Properties predicted by machine learning for possibly hypothetical materials (not first-principles results):

## Fe7Gd24O48Y [Cm], (021) facet
ML-r2SCAN results
surface energy per unit area: 1.06 J/m^2